ML estimates for possibly hypothetical materials.

| crystal | symmetry | case | method | remark | result |
|---|---|---|---|---|---|
| Li2Zn2O3 | I4_1/amd | - | ML-r2SCAN and PBEsol+U | - | electronic permittivity 4.05 |
| Cr2O3 | R-3c | F on O's site | ML-r2SCAN with HSE06 band edges | further charges may be stable | transition level above valence band (+1/0) 3.51 eV |
| ZnPtF6 | R-3 | S on F's site | ML-r2SCAN with HSE06 band edges | further charges may be stable | transition level above valence band (0/-1) 3.52 eV |
| Ga2Ge2O7 | I-43m | - | ML-DFT (r2SCAN) | - | mean lattice thermal conductivity with one isotope of each element at 300 K by the Boltzmann equation in r2SCAN 4.8 W/(m K) |